Estimates, from a fitted model

# ML-estimated atomic volume [Å³ per atom]; ML-estimated thermal expansion coefficient α [10⁻⁶/K]; ML-estimated formation enthalpy [eV/atom]; ML-estimated shear modulus [GPa]; ML-estimated highest phonon frequency [cm⁻¹]
CrH6Se5FClO3 (Cc) is 15.35, 22.6, -0.78, 9.8, 2400
Zn6B4Br3N7 is 14.91, 9.9, -0.8, 33.4, 1500
YbH3I2O8 is 12.53, 18.2, -1.3, 21.9, 2000
Si5Ir6B2 is 12.81, 8.2, -0.52, 90, 670
Li2V3O8 is 11.73, 15.5, -2.5, 31.3, 960
In4H6PdN2Cl2 is 15.89, 22.4, -0.40, 13.6, 2200
Li2SeOF4 is 12.47, 32.5, -2.3, 15.3, 790
Ca27TbC9N7 is 21.3, 12.2, -0.62, 33.3, 610
Ti0.8Sc0.2 is 18.75, 9.1, -0.04, 40.8, 250
Rb2CoS2 is 28.5, 24.8, -1.1, 10.6, 370
Pt2Se7Y2 is 22.8, 11.7, -1.1, 26.0, 230
Ca0.75Sr0.25TiGeO5 is 12.30, 8.9, -2.9, 53, 880
PrCu3SbO3 is 14.81, 14.1, -1.5, 31.2, 540
TbHfB4 is 10.95, 6.8, -0.9, 192, 800
Ga4HBr6 is 28.0, 28.5, -0.8, 7.2, 1100
Na2ZnC4N4 is 19.26, 21.7, -0.11, 5.0, 2000
H10CuP2Cl2O3 is 11.18, 21.4, -0.72, 9.4, 3100
IrBi3 is 27.7, 10.6, -0.13, 31.5, 150
BaEu2Te4 is 35.6, 15.8, -1.7, 16.7, 150
K3CdCu7Te6 is 25.2, 27.0, -0.50, 13.7, 190
Ge2Hg6O7 is 17.14, 17.7, -1.0, 20.7, 720
SiFe3H2SO8 is 10.79, 11.2, -1.7, 36.9, 2000
Pr3In5O12 is 14.01, 9.0, -2.6, 62, 650
Sr2H4Ru is 14.87, 16.9, -0.53, 29.2, 1400
Nd2CoCuO6 is 11.33, 11.0, -2.4, 58, 610
ErSn3Mo is 22.6, 12.2, -0.37, 44.9, 240
CsFe3W2O11 is 14.75, 7.8, -2.0, 34.7, 970
Na2K2Bi4P2O13 is 15.25, 17.4, -2.0, 25.5, 980
Ba2TbGaTe5 is 34.8, 14.1, -1.5, 16.9, 220
Cs4SnAs6 is 37.6, 25.9, -0.51, 9.0, 270
strontium tetrafluoroberyllate (SrBeF4) is 12.63, 16.4, -4.0, 28.8, 780
LiSNi is 14.51, 18.3, -0.8, 32.0, 440